Surrogate-model predictions

{"compound": "cubic CaF2", "system": "Na on the Ca sublattice directly beside substitutional P on the Ca site", "method": "ML-estimated HSE06", "defect-pair binding energy for Na_Ca(0) + P_Ca(+3) → Na_Ca–P_Ca(+3) [eV]": 0.63}
{"compound": "rock-salt MgO", "system": "Li on Mg's site next to Re on Mg's site", "method": "ML-HSE06", "binding energy, neutral complex from neutral partners [eV]": 5.06}
{"compound": "Hf0.5Zr0.5O2 in hafnia's polar orthorhombic form, with Hf and Zr in alternate (001) planes", "system": "F substituting for O as a nearest neighbour of substitutional Zn on the Hf site", "method": "ML-predicted HSE06", "remark": "shallow levels aren't counted", "ε(+1/0) above the valence band maximum [eV]": 0.94}
{"compound": "cubic GaAs", "system": "H at an interstitial site next to C occupying one As site", "method": "ML-HSE06", "complex binding energy with E_F at mid-gap [eV]": 1.36}
{"compound": "diamond cubic Si", "space_group": "Fd-3m", "system": "Cl interstitial beside a Ge_Si substitution", "method": "ML-HSE06", "binding energy (positive if they attract) (Fermi level at the conduction band's bottom) [eV]": -0.05}
{"compound": "4H-SiC", "space_group": "P63mc", "system": "Sc substituting for Si in the first coordination shell of substitutional Cl on the C site", "method": "surrogate HSE06", "binding energy (attraction positive) for Cl_C(+1) + Sc_Si(-1) → Cl_C–Sc_Si(0) [eV]": 1.4}
{"compound": "α-Al2O3", "space_group": "R-3c", "system": "Mg on Al's site next to W on Al's site", "method": "ML-estimated HSE06", "remark": "shallow levels aren't counted", "location of ε(-2/-3) above the valence band edge [eV]": 7.76}
{"compound": "β-Ga2O3", "system": "single Ga vacancy with Nb substituting for Ga as its nearest neighbour", "method": "ML-estimated HSE06", "remark": "shallow levels aren't counted", "charge transition level (0/-1) below the conduction band minimum [eV]": 2.69}
{"compound": "diamond", "system": "single Ca atom replacing C next to Al on the C sublattice", "method": "estimated HSE06", "energy lowering upon pairing, Al_C(0) + Ca_C(+1) → Al_C–Ca_C(+1) [eV]": 4.82}
{"compound": "wurtzite GaN", "system": "one Mo atom in place of a host Ga atom and the Mn-on-Ga substitution on neighbouring sites", "method": "estimated HSE06", "binding energy with pair and constituents neutral [eV]": 1.63}
{"compound": "monoclinic HfO2", "system": "substitutional Lu on the Hf site and the Mg-on-Hf substitution side by side", "method": "ML-estimated HSE06", "binding energy (positive if they attract) (Fermi level at the host's own trapped hole's level) [eV]": 0.64}
{"compound": "bixbyite Y2O3", "system": "substitutional iron on the yttrium sublattice next to potassium in place of one yttrium atom", "method": "estimated HSE06", "binding energy (positive if they attract) (Fe_Y(+1) + K_Y(0) → Fe_Y–K_Y(+1)) [eV]": 0.96}
{"compound": "wurtzite BeO", "space_group": "P63mc", "system": "nearest-neighbor pair of a Si_Be substitution and a Cl atom occupying an O site", "method": "ML-HSE06", "remark": "shallow levels aren't counted", "transition level below conduction band (-1/-3) [eV]": 0.99}
{"compound": "rutile TiO2", "system": "Ni_i, q = +4", "method": "estimated r2SCAN", "migration barrier [eV]": 1.78}
{"compound": "bulk 2H-WSe2", "system": "nearest-neighbor pair of niobium substituting for tungsten and magnesium at a tungsten site", "method": "surrogate HSE06", "binding energy of the neutral pair [eV]": 0.48}
{"compound": "zircon (ZrSiO4)", "system": "Si vacancy beside Nb in place of one Zr atom", "method": "surrogate HSE06", "remark": "shallow levels aren't counted", "transition level above valence band (+1/0) [eV]": 1.66}
{"compound": "InGaZnO4", "space_group": "P2/m", "system": "nearest-neighbor pair of a Mn_i interstitial and Fe in place of one Ga atom, an ordered alloy", "method": "ML-predicted HSE06", "remark": "shallow levels aren't counted", "+1/0 level relative to the VBM [eV]": 2.67}
{"compound": "rutile SnO2", "system": "Al-on-Sn substitution paired with an interstitial K atom at nearest-neighbour distance", "method": "surrogate HSE06", "binding energy for Al_Sn(-1) + K_i(+1) → Al_Sn–K_i(0) [eV]": 0.74}
{"compound": "tetragonal ZrO2", "system": "In(i) with charge +1", "method": "estimated HSE06", "migration enthalpy [eV]": 1.25}
{"compound": "zinc-blende GaSb", "space_group": "F-43m", "system": "nearest-neighbor pair of a Li interstitial and an extra, interstitial Li atom", "method": "estimated HSE06", "pair binding energy (Li_i(+1) + Li_i(+1) + 2 e⁻ → Li_i–Li_i(0)) [eV]": 0.01}
{"compound": "wurtzite AlN", "space_group": "P63mc", "system": "In_Al-H_i pair", "method": "ML-predicted HSE06", "binding energy (positive if they attract) (In_Al(0) + H_i(+1) → In_Al–H_i(+1)) [eV]": 0.16}
{"compound": "Y3Al5O12", "space_group": "Ia-3d", "system": "diffusing Zr interstitials, q = +4, garnet", "method": "surrogate HSE06", "migration enthalpy [eV]": 1.74}
{"compound": "bixbyite In2O3", "system": "B replacing an In atom next to substitutional Mg on the In sublattice", "method": "ML-predicted HSE06", "remark": "shallow levels aren't counted", "transition level above valence band (0/-1) [eV]": 1.21}
{"compound": "cubic BN", "system": "interstitial F paired with a K atom at an interstitial site", "method": "estimated HSE06", "association energy for F_i(-1) + K_i(+1) → F_i–K_i(0) [eV]": 1.35}
{"compound": "ZrN", "space_group": "Fm-3m", "system": "vacancy-mediated Zn diffusion, rock-salt, on N's site, paired with a vacancy of N", "method": "ML-r2SCAN", "diffusion barrier [eV]": 3.76}
{"compound": "bulk 2H-MoS2", "system": "In on Mo's site next to interstitial Li", "method": "ML-HSE06", "reaction energy gain for In_Mo(-1) + Li_i(+1) → In_Mo–Li_i(0) [eV]": 0.47}
{"compound": "CdTe", "system": "vacancy-mediated Ge_Cd (V_Cd partner) in the 0 charge state, zinc-blende", "method": "surrogate r2SCAN", "migration enthalpy [eV]": 1.73}
{"compound": "cuprite Cu2O", "system": "C at a site normally held by O next to Al substituting for Cu", "method": "estimated HSE06", "charge-neutral pair binding energy [eV]": 2.4}
{"compound": "SiGe, ordered as zinc blende (the real alloy is random)", "system": "P on Si's site next to interstitial C", "method": "ML-estimated HSE06", "remark": "shallow levels aren't counted", "ε(0/-1) referenced to the valence band edge [eV]": 0.63}
{"compound": "rhombohedral LaAlO3", "system": "Ni substituting for Al paired with Sn in place of one La atom", "method": "ML-predicted HSE06", "binding energy associated with Ni_Al(-1) + Sn_La(-1) → Ni_Al–Sn_La(-2) [eV]": 0.16}
{"compound": "ZnSe", "space_group": "F-43m", "system": "Ni on interstitial sites [+2], zinc-blende", "method": "ML-predicted r2SCAN", "diffusion barrier [eV]": 0.52}
{"compound": "quartz-type GeO2", "system": "Na_Ge-V_O complex", "method": "ML-HSE06", "remark": "shallow levels aren't counted", "position of the +1/0 level above the VBM [eV]": 2.22}